# Predictions of a model fitted to DFT for real and hypothetical materials (not simulated directly)

Q: What does ML-DFT-r2SCAN give for monoclinic AuAlSi2 in Pm?
A: The intraband plasma frequency is 3.55 eV.

Q: What does ML-DFT-r2SCAN give for YSi2Ge in R-3m?
A: The intraband plasma frequency is 4.94 eV.